Estimates, from a fitted model

Columns: ML-estimated total thermal conductivity [W/(m K)]; ML-estimated formation enthalpy [eV/atom]; ML-estimated Debye temperature θ_D [K]
chalcopyrite BeGeAs2 is 36.2 -0.21 410
Ba2SiTe2S2 is 0.83 -1.60 180
Ca0.97Mg0.03CO3 is 2.35 -2.52 500
Ir2K7F15 is 1.39 -2.51 250
CsY7Te11 is 1.13 -1.62 190
CaNaS is 22.9 -1.53 330
Tl3I2Cl3 is 0.403 -0.81 110
Ga6FeTe1.95Se0.05 is 3.77 -0.26 250
Co2Bi2Br4O11 is 1.40 -0.59 230
CoO4Ta is 5.3 -2.32 500
Sn0.07Ge0.93 is 9.6 -0.01 340
WSnLi2TeO8 is 1.34 -1.93 330
rhombohedral Li2ZrMo0.02Te0.98O6 (R3) is 4.44 -2.38 570
Li0.7Ag0.3InSe2 is 1.59 -0.81 200
SbIr2C6Cl7O6 is 1.90 -0.77 160
P3Pd is 9.7 -0.33 400
Eu0.3Sr0.7Co1.91As2 is 9.7 -0.64 260
InCr2As3 is 2.91 -0.27 290
Ni3Ti3Sb4 is 4.58 -0.59 360
TiCoSb0.8Sn0.2 is 12.6 -0.61 410
Sn2V2La is 3.38 -0.42 260
Cd3SbCl3 is 0.74 -0.86 170
Ag9RbS5 is 0.262 -0.26 160
Cs2SnI5.8Br0.2 is 0.392 -1.08 99
SmLa3Ca4O10 is 1.38 -3.53 420
Ta4As3Sn is 7.7 -0.43 300
hexagonal AsMoO (P-62m) is 6.9 -1.08 360
Ag3As2Ga9Se12 is 0.99 -0.59 240
LiY0.9Er0.1F4 is 4.74 -4.06 420
NiCl is 13.1 -0.67 230
Ag3TlSe2 is 0.225 -0.20 130
CuCo1.01Sn0.99S4 is 2.03 -0.53 320